Estimates for ideal, clean interfaces

Im-3m Cr(111) on P6/mmm VB2(10-11) by surrogate r2SCAN+rVV10 => ideal work of separation 3.94 J m-2
Al(111) on Ta-ended Ta2B(001) (CuAl2 structure) by surrogate r2SCAN+rVV10 (remark: this method has passed no lab check, and failed one on pairs that react) => ideal work of separation 3.6 J m-2
AlB2-type ThNi2(0001)/hexagonal WS2(0001) by surrogate r2SCAN+rVV10 (remark: this method failed a lab check: work of separation) => ideal work of separation 1.41 J m-2
Fm-3m LaSe(100) on Pm-3n Nb3Pt(110) by surrogate r2SCAN+rVV10 => ideal work of separation 2.27 J m-2
Pm-3m YAg(110) on P42/nmc HfO2(001) by surrogate r2SCAN+rVV10 (remark: this method failed a lab check: work of separation) => ideal work of separation 1.87 J m-2
tetragonal NbP(101)/cubic GaSb(110) by surrogate r2SCAN+rVV10 (remark: this method failed a lab check: work of separation) => ideal work of separation 1.77 J m-2
Pb(111)/Mo-terminated A15-type Mo3Si(001) interface by surrogate r2SCAN+rVV10 (remark: this method has passed no lab check, and failed one on pairs that react) => ideal work of separation 2.13 J m-2
cubic Laves phase LuIr2(100)/rhombohedral perovskite LaCuO3(01-12) by surrogate r2SCAN+rVV10 => ideal work of separation 5.22 J m-2
Nb(110)/La-terminated X1 oxyorthosilicate-type La2SiO5(010) interface by surrogate r2SCAN+rVV10 (remark: this method failed a lab check: a work of adhesion's change between two substrates) => ideal work of separation 1.5 J m-2
rutile-type IrO2(110)/tetragonal ZnF2(101) by surrogate r2SCAN+rVV10 (remark: this method failed a lab check: work of separation) => ideal work of separation 1.68 J m-2
Pm-3m FeCo(110) on P4/nmm PrOBr(001) by surrogate r2SCAN+rVV10 (remark: this method failed a lab check: work of separation) => ideal work of separation 0.53 J m-2
Fm-3m KBr(100) on Pbca HfO2(010) by surrogate r2SCAN+rVV10 => ideal work of separation 0.56 J m-2
tetragonal TaO2(100)/cubic PdCu3(110) by surrogate r2SCAN+rVV10 => ideal work of separation 1.01 J m-2
monoclinic TaSb2(20-1)/tetragonal W2B(101) by surrogate r2SCAN+rVV10 => ideal work of separation 2.81 J m-2
C2/m Ga2O3(100) on P-4m2 AlInAs2(001) [zincblende (100)] by surrogate r2SCAN+rVV10 => ideal work of separation 0.59 J m-2
Fd-3m YNi2(100) on P4/mbm YB4(001) by surrogate r2SCAN+rVV10 => ideal work of separation 4.69 J m-2
tetragonal Mo5Si3(101)/cubic BeS(110) by surrogate r2SCAN+rVV10 (remark: this method failed a lab check: work of separation) => ideal work of separation 1.37 J m-2
P63/mmc Ru(10-11) on Pnnm CrB4(001) by surrogate r2SCAN+rVV10 => ideal work of separation 5.25 J m-2
cementite-type Cr3C(010)/body-centered cubic Mo(110) by surrogate r2SCAN+rVV10 => ideal work of separation 5.91 J m-2
tetragonal PdHg(101)/orthorhombic Cu3AsS4(010) by surrogate r2SCAN+rVV10 (remark: this method failed a lab check: work of separation) => ideal work of separation 0.96 J m-2
monoclinic Pt6Si5(001)/cubic PrH2(111) by surrogate r2SCAN+rVV10 => ideal work of separation 2.61 J m-2
tetragonal TaAs(103)/orthorhombic Ir3Si4(100) by surrogate r2SCAN+rVV10 => ideal work of separation 2.02 J m-2
cubic LaRh2(111)/ilmenite-type CaSnO3(0001) by surrogate r2SCAN+rVV10 (remark: this method failed a lab check: work of separation) => ideal work of separation 1.87 J m-2
face-centered cubic Ag(111)/tetragonal ZnP2(001) by surrogate r2SCAN+rVV10 (remark: this method failed a lab check: work of separation) => ideal work of separation 1.14 J m-2